Properties predicted by machine learning for materials that may not exist.

Task: estimate the ML-r2SCANh result for Be₂GeP₄Sn (I-42m, No. 121).
Answer: total (electronic + ionic) dielectric constant 11

Task: estimate the ML-HSE06 with spin–orbit coupling result for AlP0.25Sb0.75/AlSb on InSb(110) (remark: this method failed a lab check).
Answer: conduction-band offset (AlSb minus AlP₀.₂₅Sb₀.₇₅) 0.5 eV

Task: estimate the ML-r2SCAN meta-GGA result for Y2Ru3Nb5 (Ibam).
Answer: Drude plasma frequency 2.5 eV

Q: What does ML-r2SCAN meta-GGA give for the a-SiO₂/a-HfO₂ interface with V–Yb oxide interlayer (cation ratio 50:50) (remark: a learned potential made the glass; this method failed a lab check; the HfO2 is largely crystalline)?
A: The Vt shift is -0.12 V.

Task: estimate the ML-r2SCAN meta-GGA result for La₂OS₂ (Cmc2₁, No. 36).
Answer: CBM effective mass 0.8 m_0

Task: estimate the ML-HSE06 hybrid DFT result for PbFCl-type FNdSe.
Answer: high-frequency dielectric constant 5.9

Q: What does ML-r2SCAN+rVV10 give for BiBrCu₆Fe₃O₁₄S₂ (P-42₁m, No. 113)?
A: The hole effective mass mh* is 10 m_0.

Q: What does ML-HSE06 with spin–orbit coupling give for the GaAs₀.₁₂₅Sb₀.₈₇₅/AlAs₀.₀₆₂₅Sb₀.₉₃₇₅ heterojunction grown on GaSb(110) (remark: this method failed a lab check)?
A: The valence-band offset (GaAs₀.₁₂₅Sb₀.₈₇₅ minus AlAs₀.₀₆₂₅Sb₀.₉₃₇₅) is 0.4 eV.

Q: What does ML-r2SCAN with HSE06 band edges give for a ZrRuSi/AlGaAs₂(001) stack (remark: this method failed a lab check)?
A: The n-SBH is 0.8 eV.

Task: estimate the ML-r2SCAN+rVV10 with HSE06 band edges result for cubic Na₂S(110)/cubic SnF₃(100).
Answer: valence-band offset (Na₂S minus SnF₃) 1.3 eV

Q: What does ML-r2SCAN+rVV10 give for Ba₃Cs₂Cu₂O₁₀Sb₂ (C2/m, No. 12) (remark: without LO-TO splitting)?
A: The highest-frequency Γ mode without LO–TO splitting is 728 cm^-1.

Q: What does ML-r2SCAN meta-GGA give for amorphous Si38Co36P26 oxide (remark: a learned potential made the glass)?
A: The static dielectric constant ε0 is 6.0.